formula & theory & remark & effective work function [eV] \\
\hline
PdHf/a-Al$_2$O$_3$ interface & ML-r²SCAN & a learned potential made the glass; this method failed a lab check & 3.87 \\
crystalline Ti3ZrC4 on amorphous Al2O3 & ML-r²SCAN & a learned potential made the glass; this method failed a lab check & 4.61 \\
crystalline MoTa/a-HfO$_2$ interface & ML-r²SCAN & a learned potential made the glass; this method failed a lab check & 3.89 \\
largely disordered Y$_3$Ca/a-Al$_2$O$_3$ interface & ML-r²SCAN & a learned potential made the glass; this method failed a lab check & 3.22 \\
CaCd/a-Al$_2$O$_3$ interface & ML-r²SCAN & a learned potential made the glass; this method failed a lab check & 3.32 \\
CaMg on amorphous HfO2 with 4.5 O/nm² between them & ML-r²SCAN & a learned potential made the glass; this method failed a lab check & 3.31 \\
crystalline HfAlN$_2$/a-Al$_2$O$_3$ interface & ML-r²SCAN & a learned potential made the glass; this method failed a lab check & 3.44 \\
crystalline WC/a-HfSiO$_4$ interface & ML-r²SCAN & a learned potential made the glass; this method failed a lab check & 4.52 \\
largely disordered BePt/a-HfO$_2$ interface, with 2 O/nm² at the interface & ML-r²SCAN & a learned potential made the glass; this method failed a lab check & 4.41 \\
largely disordered NbAu/a-HfO$_2$ interface & ML-r²SCAN & a learned potential made the glass; this method failed a lab check & 4.01 \\
crystalline Hf$_3$WC$_4$/a-HfO$_2$ interface & ML-r²SCAN & a learned potential made the glass; this method failed a lab check & 3.96 \\
largely disordered PbRu/a-ZrO$_2$ interface, with 4.5 O/nm² at the interface & ML-r²SCAN & a learned potential made the glass; this method failed a lab check & 4.81 \\